Machine-learning estimates, not calculations

rutile SnO2, Fe on Sn's site next to Ga on Sn's site by ML-HSE06 → pair binding energy for a Fermi level at mid-gap 0.15 eV
o-HfO2 (Pca21), Zr on Hf's site next to interstitial H by ML-HSE06 → binding energy of the neutral pair 0.1 eV
antiferrodistortive SrTiO3, C on Ti's site next to interstitial Ni by ML-estimated HSE06 → binding energy of the neutral pair 1.05 eV
MgO (Fm-3m), complex of fluorine on the oxygen site and a Na_i interstitial by ML-estimated HSE06 → complex binding energy for total charge +2 -0.45 eV
α-Al2O3, nearest-neighbor pair of Te substituting for O and Hf at an Al site by ML-predicted HSE06 → binding energy (positive if they attract) (Hf_Al(-2) + Te_O(0) → Hf_Al–Te_O(-2)) 1.13 eV
diamond-cubic Ge (Fd-3m), C_Ge-Be_i pair by ML-predicted HSE06 → binding energy (positive if they attract) (C_Ge(0) + Be_i(0) → C_Ge–Be_i(0)) 0.95 eV
diamond cubic Si (Fd-3m), interstitial Ni next to interstitial vanadium (V, which isn't a vacancy) by estimated DFT-HSE06 → complex binding energy (positive if bound) for Fermi level at the valence band maximum 0.19 eV
BN (F-43m), one C atom in place of a host B atom with Cl on the N sublattice as its nearest neighbour by ML-predicted HSE06 → E_B (neutral) 3.06 eV